Rough figures, taken from calculations and perturbed at random.

Approximate r2SCAN predicts the migration barrier within the (1 0 0) plane for interstitial Au diffusion in hafnium oxide (HfO<sub>2</sub>) (No. 14, monoclinic, singly negative) (remark: The r2SCAN search in 96 sites also met a path whose top is at only about 1.6 eV) to be about 1.96 eV.
Question: For interstitial Zn diffusion in tungsten disulfide (WS<sub>2</sub>) (No. 194, bulk 2H, doubly positive), what is the migration barrier within the (0 0 1) plane in approximate HSE06? Answer: about 0.67 eV.
The E<sub>mig</sub> for 3D diffusion obtained with approximate HSE06 for interstitial Cr diffusion in ordered Si<sub>0.5</sub>Ge<sub>0.5</sub> (No. 216, ordered zinc-blende, singly positive, unpaired electrons: 5) is about 0.2 eV.
For the migration barrier along [0 0 1] of interstitial H diffusion in hafnium silicate (HfSiO<sub>4</sub>) (No. 141, zircon-type, singly positive), approximate r2SCAN yields about 0.18 eV.
